Machine-learning estimates for real and hypothetical materials

| Crystal | Symmetry | Theory | Remark | Result |
|---|---|---|---|---|
| Sn2V4O9 | Cc | ML-r2SCAN+U | - | ΔHf -2.22 eV atom⁻¹ |
| Mn-Al-Cu-Pt compound Mn5Al4Cu3Pt5 | P4/mmm, tetragonal | ML-DFT (r2SCAN) | - | resistivity ρ at 300 K 17.8 micro-ohm cm |
| β-AlGa0.75In0.25O3–β-Al1.25In0.25Ga0.5O3 heterointerface on a (010) β-Al0.5Ga1.5O3 substrate | - | an ML model of a dielectric-dependent hybrid + spin-orbit coupling | this method failed a lab check | conduction band offset of β-Al1.25In0.25Ga0.5O3 with respect to β-AlIn0.25Ga0.75O3 0.13 eV |
| Mg7Mo8O32 | C2, monoclinic | ML-r2SCAN+U and HSE06 | - | static εr 8.2 |